# Predictions of a model fitted to DFT for known or invented materials

* InGaTeS2 (Cmc21, No. 36): ML-DD-r2SCANH with spin-orbit coupling smallest vertical gap relative to the band gap Eg, both from DD-r2SCANH 0.100 eV